Output of a DFT surrogate for possibly hypothetical materials (not first-principles results).

ML-HSE06 run on As74Te26 glass (remark: a learned potential made the glass) finished: predicted gap without tail states = 1.5 eV
ML-r2SCAN run on Al2O3-SiO2 glass (40.8 mol% Al2O3, balance SiO2) (remark: a learned potential made the glass) finished: predicted gap with tail states = 4.5 eV
ML-r2SCAN run on amorphous Sb60Sr40 oxide (remark: a learned potential made the glass) finished: predicted gap with tail states = 2.9 eV
ML-HSE06 run on SiO2-Al2O3-La2O3-Y2O3 glass (16.8 mol% Al2O3, 11.9 mol% Y2O3 and 11.2 mol% La2O3, balance SiO2) (remark: a learned potential made the glass) finished: predicted gap with tail states = 5.7 eV
ML-r2SCAN+D3 run on amorphous As38Sb16Se23Te23 (remark: a learned potential made the glass) finished: predicted gap without tail states = 1.2 eV
ML-HSE06 run on Se61Si29Ga10 glass (remark: a learned potential made the glass) finished: predicted gap without tail states = 2.7 eV
ML-r2SCAN run on Si0.89Sc0.11O1.61N0.22 glass (remark: a learned potential made the glass) finished: predicted gap with tail states = 3.7 eV
ML-HSE06 run on Te43As35Si18Se4 glass (remark: a learned potential made the glass) finished: predicted gap without tail states = 1.6 eV